Neural-network predictions for possibly hypothetical materials

amorphous Ti33Si26Sn22In19 oxide | ML-r2SCAN+rVV10 (remark: a learned potential made the glass) | density (d) 4.63 g/cm^3
ordered HgI1.75Cl0.25(001) surface (P-4m2, tetragonal), from the bulk band edges | ML-HSE | ionization potential (IP) 6.73 eV
barium dititanate (Pnma, orthorhombic), substitutional vanadium impurity at the Ti site | ML-DD-RSH-CAM (remark: further charges may be stable) | trap level E_t − E_v (-1/0) 3.77 eV
Sb(0001) on a LiF(110) substrate | ML-r2SCAN+rVV10 (remark: this method failed a lab check) | interface separation energy 0.23 J m-2